formula & symmetry & method & remark & result \\
\hline
Zr$_{8}$TeAs$_{3}$Se$_{3}$ & P$\bar{3}$m1 & ML-DFT-r2SCAN & - & G-modulus 57 GPa \\
film of Zn(0001) on SrF$_{2}$(110) & - & ML-r²SCAN+rVV10 with HSE06 band edges & - & electron barrier height 3.7 eV \\
cubic AcH$_{2}$(111)/orthorhombic MgTe$_{2}$O$_{5}$(110) stack, fit 2 & - & ML-r²SCAN+rVV10 & this method failed a lab check & separation work 3.0 J/m^2 \\
Lu$_{6}$SnTe$_{16}$Pb$_{6}$ & R$\bar{3}$m & ML-r²SCAN+rVV10 & - & static ε$_{r}$ 44 \\
tetragonal Pt$_{3}$Ge(101)/orthorhombic CaSc$_{2}$O$_{4}$(001) & - & ML-r²SCAN+rVV10 with HSE06 band edges & this method failed a lab check & electron barrier height 2.4 eV \\
Na2HgBr4 & Cmmm & ML-r²SCAN+rVV10 & - & valence-band hole effective mass 1.9 m_0 \\
RbLa3S4 & P63/mmc & ML-r²SCAN+rVV10 & - & predicted E$_{g}$ 0.0 eV \\
film of Ru(0001) on BeAl$_{2}$O$_{4}$(101) & - & ML-r²SCAN+rVV10 with HSE06 band edges & - & electron barrier height 4.7 eV \\
amorphous Ca36Al34Si30 oxynitride with 63% N & - & ML-r²SCAN+rVV10 & a learned potential made the glass & ΔE$_{form}$ -2.0 eV atom⁻¹ \\
Fr$_{3}$ScH$_{6}$Br$_{9}$Cl$_{3}$ & P3m1 & ML-r²SCAN+rVV10 & - & predicted E$_{g}$ 3.7 eV \\
Fm-3m Ni(111) on P-62m Pd2Si(10-10) & - & ML-r²SCAN+rVV10 & this method failed a lab check & separation work 3.8 J/m^2 \\
B$_{3}$As$_{2}$PO$_{12}$ & P$\bar{3}$m1 & ML-r²SCAN and r²SCAN+rVV10 & - & static ε$_{r}$ 6.3 \\